Properties predicted by machine learning for known or invented materials (not first-principles results):

With ML-RPBE, we obtain for the (110) surface of ZrOZn4 (space group F-43m) a RPBE ΔE_ads(*N) of -0.8 eV.
Calculations on Na2CrWO5F (space group Cmmm, No. 65) with ML-r2SCAN yield a modulus of rigidity (G) of 77 GPa.
With ML-r²SCAN+rVV10, we obtain for amorphous 66.3SiO2·17.2Al2O3·5.5La2O3·11SrO (remark: a learned potential made the glass) a mass density of 3.1 g/cm3.
Calculations on LiGeSeS (space group P1, No. 1) with ML-HSE06+D3 yield a ΔEf of -0.8 eV atom⁻¹.
Calculations on the (310) surface of ZnInGeN3 (space group C2221) with ML-r²SCAN+rVV10 yield an ionization energy of 5.6 eV.
With ML-DD-RSH-CAM, we obtain for Li on Cd's site in MgCdTe2 (space group P-4m2) (remark: further charges may be stable) a (0/-) level relative to the valence band maximum of 0.3 eV.
With ML-r²SCAN+rVV10 with HSE06 band edges, we obtain for K on Ba's site in BaYAgTe3 (space group Cmcm) (remark: further charges may be stable) a (0/-) level relative to the valence band maximum of 0.0 eV.
Calculations on Ba3AlSb2O9 (space group P-3m1, No. 164) with ML-r²SCAN+rVV10 yield a modulus of rigidity (G) of 105 GPa.